AlGaSc₂Te₆ [Cm], H interstitial (Hᵢ) / an ML model of the study of a defect (r2SCAN, against HSE06's band edges) (remark: further charges may be stable) / E_form (mid-gap Fermi level, growth conditions favoring the defect) 1.3 eV
CeF₄K(001) surface [Pnma] / ML-r2SCAN+U / specific surface energy 0.4 J/m^2
Cl₄Cs₂Mg [I4/mmm] / ML-HSE06, on the structure from r2SCAN+U+rVV10 / ion-clamped dielectric constant from the HSE06 hybrid functional 2.7
amorphous Y–As–Te (65 at.% Y, 18 at.% As and 17 at.% Te) / ML-r2SCAN+rVV10 (remark: a learned potential made the glass) / Young's modulus E 59 GPa
amorphous P0.9La0.1O1.5 on Si / ML-r2SCAN with hybrid band edges (remark: a learned potential made the glass; this method failed a lab check) / ΔEc (P₀.₉La₀.₁O₁.₅ relative to Si) 3.9 eV
Se₂₄V₇W₇(111) surface [Pmm2] / ML-r2SCAN+rVV10 / electron work function 4.9 eV
AgInSe₄Zr [Imma], at a temperature of 300 K / ML-DFT (r2SCAN) / lattice thermal conductivity κl in the absence of isotopic disorder 1.1 W/mK
Mg8Al3 [P3m1] / ML-DFT (r2SCAN) / electrical resistivity at 300 K 16 uOhm cm
a-V₀.₆Al₀.₄O₂.₁/gallium nitride gate stack / ML-r2SCAN with hybrid band edges (remark: a learned potential made the glass; this method failed a lab check) / ΔEc (V₀.₆Al₀.₄O₂.₁ relative to GaN) 1.1 eV
solid solution of iodine in gold at a temperature of 500 K / ML-DFT (r2SCAN) / free energy of solute segregation to grain boundaries -0.7 eV
O₃SrTa [P2] / ML-DFT (r2SCAN) (remark: without LO-TO splitting) / ω_max(Γ) 760 cm⁻¹
Cmcm NiB(010) on R-3m Sb2Te2Se(0001) / ML-r2SCAN+rVV10 with HSE06 band edges (remark: this method failed a lab check) / n-type Schottky barrier -0.2 eV